Machine-learning estimates, not calculations

## monoclinic zirconia (P2$_1$/c), (Fe$_{i}$ + H$_{i}$) complex
surrogate HSE06 results
remark: shallow levels aren't counted
(0/-1) defect level above the top of the valence band: 4.2 eV